Machine-learning estimates, not calculations

WC(10-10) (P-6m2) on Y3Ge5(011) (Fdd2) by ML-predicted r²SCAN+rVV10 -> ideal work of separation 2.66 J m-2
PrCd(110) (Pm-3m) on LaCuOS(001) (P4/nmm) by ML-predicted r²SCAN+rVV10 (remark: this method failed a lab check: work of separation) -> ideal work of separation 2.14 J m-2
Ce(111) on LiAlO2(100) (γ-LiAlO2 structure) by ML-predicted r²SCAN+rVV10 (remark: this method failed a lab check: a work of adhesion's change between two substrates) -> ideal work of separation 0.63 J m-2
W(110) (Im-3m) on V3Sb(110) (Pm-3n) by ML-predicted r²SCAN+rVV10 -> ideal work of separation 6.07 J m-2
P4/mcc TaTe4(100) on Pm-3m Ti3InN(100) by ML-predicted r²SCAN+rVV10 -> ideal work of separation 2.15 J m-2
SiC(100) (F-43m) on GeO2(100) (P42/mnm) by ML-predicted r²SCAN+rVV10 -> ideal work of separation 4.14 J m-2
PdGa(111) (P213) on Bi2Te3(0001) (R-3m) by ML-predicted r²SCAN+rVV10 (remark: this method failed a lab check: work of separation) -> ideal work of separation 0.94 J m-2
Nb3Si2(100) (P4/mbm) on MoGe2(100) (Pnma) by ML-predicted r²SCAN+rVV10 -> ideal work of separation 3.46 J m-2
CaAg(010) (Cmcm) on RuAl2(111) (Fddd) by ML-predicted r²SCAN+rVV10 (remark: this method failed a lab check: work of separation) -> ideal work of separation 1.66 J m-2
GaPO4(01−12) (berlinite structure)–Zr(0001) interface by ML-predicted r²SCAN+rVV10 (remark: this method failed a lab check: a work of adhesion's change between two substrates) -> ideal work of separation 2.51 J m-2
CrB(111) (Cmcm) on TiAl(110) (P4/mmm) by ML-predicted r²SCAN+rVV10 -> ideal work of separation 4.07 J m-2
La(0001) (P63/mmc) on Ti2Se(100) (Pnnm) by ML-predicted r²SCAN+rVV10 -> ideal work of separation 2.34 J m-2
SrMoO4(112) (scheelite structure)–Ni(001) interface by ML-predicted r²SCAN+rVV10 (remark: this method failed a lab check: a work of adhesion's change between two substrates) -> ideal work of separation 1.11 J m-2
I-4 ZnGa2Te4(100) on I4/mmm Ba4Sb2O(001) by ML-predicted r²SCAN+rVV10 -> ideal work of separation 0.38 J m-2
ZrPtGe(001) (Pnma) on TaO2(100) (P42/mnm) by ML-predicted r²SCAN+rVV10 -> ideal work of separation 1.51 J m-2
BN(0001) (P63/mmc) on LaSeF(0001) (P63/mmc) by ML-predicted r²SCAN+rVV10 -> ideal work of separation 0.27 J m-2
HoTe(100) (Fm-3m) on YGa2(11-20) (P6/mmm) by ML-predicted r²SCAN+rVV10 -> ideal work of separation 1.37 J m-2
Fm-3m PrH2(111) on Pnma Ca3AsN(110) by ML-predicted r²SCAN+rVV10 (remark: this method failed a lab check: work of separation) -> ideal work of separation 0.82 J m-2
Ag(111) (Fm-3m) on Sr3GaN3(0001) (P63/m) by ML-predicted r²SCAN+rVV10 (remark: this method failed a lab check: work of separation) -> ideal work of separation 1.13 J m-2
Zr3Ge(100) (P42/n) on ZrSi2(010) (Cmcm) by ML-predicted r²SCAN+rVV10 -> ideal work of separation 3.81 J m-2
NaTmS2(0001) (R-3m) on Li2S(111) (Fm-3m) by ML-predicted r²SCAN+rVV10 -> ideal work of separation 0.65 J m-2
Pm-3m TaIr3(110) on P4/mbm Nb3B2(110) by ML-predicted r²SCAN+rVV10 -> ideal work of separation 5.41 J m-2
YNi2(100) (Fd-3m) on W2B(001) (I4/mcm) by ML-predicted r²SCAN+rVV10 -> ideal work of separation 4.51 J m-2
Ti5Si3(0001) (P63/mcm) on Cd2GeAs4(100) (Pnma) by ML-predicted r²SCAN+rVV10 (remark: this method failed a lab check: work of separation) -> ideal work of separation 2.66 J m-2